Q: What does ML-r2SCAN meta-GGA give for TiCr2 on GaAs(001)?
A: The interface energy per unit area is 0.39 J/m².

Task: estimate the ML-r2SCAN meta-GGA result for Zr<sub>3</sub>Ir deposited on CdZnTe<sub>2</sub>(110).
Answer: interface energy per unit area 0.09 J/m²

Task: estimate the ML-r2SCAN meta-GGA result for Tb deposited on 3C-SiC(001).
Answer: interface energy per unit area 0.82 J/m²

Q: What does ML-r2SCAN meta-GGA give for Zr<sub>6</sub>FeAl<sub>2</sub> deposited on GaN(000-1)?
A: The interface energy per unit area is -0.78 J/m².

Q: What does ML-r2SCAN meta-GGA give for MgCu<sub>2</sub> deposited on β-Ga<sub>2</sub>O<sub>3</sub>(100)?
A: The interface energy per unit area is -2.10 J/m².

Q: What does ML-r2SCAN meta-GGA give for ZrTe3 on CdSe(0001)?
A: The interface energy per unit area is 0.18 J/m².

Q: What does ML-r2SCAN meta-GGA give for Pd2Ge on GaN(000-1)?
A: The interface energy per unit area is 1.83 J/m².

Task: estimate the ML-r2SCAN meta-GGA result for TaB on InGaP2(110).
Answer: interface energy per unit area 1.64 J/m²

Task: estimate the ML-r2SCAN meta-GGA result for CuS on Ge(001).
Answer: interface energy per unit area 0.33 J/m²

Q: What does ML-r2SCAN meta-GGA give for YRh2 on CdTe(001)?
A: The interface energy per unit area is 0.21 J/m².

Task: estimate the ML-r2SCAN meta-GGA result for Rh<sub>3</sub>Se<sub>8</sub> deposited on GaN(10-10).
Answer: interface energy per unit area 1.67 J/m²

Q: What does ML-r2SCAN meta-GGA give for Mg<sub>3</sub>La deposited on GaAs(110)?
A: The interface energy per unit area is -1.08 J/m².

Q: What does ML-r2SCAN meta-GGA give for NbNi<sub>3</sub> deposited on GaN(0001)?
A: The interface energy per unit area is 1.92 J/m².

Task: estimate the ML-r2SCAN meta-GGA result for TaIr deposited on Cd<sub>2</sub>SeTe(001).
Answer: interface energy per unit area 1.17 J/m²

Task: estimate the ML-r2SCAN meta-GGA result for Y<sub>2</sub>In deposited on AlGaN<sub>2</sub>(10-10).
Answer: interface energy per unit area -0.77 J/m²

Task: estimate the ML-r2SCAN meta-GGA result for Lu3Si5 on 3C-SiC(001).
Answer: interface energy per unit area 1.72 J/m²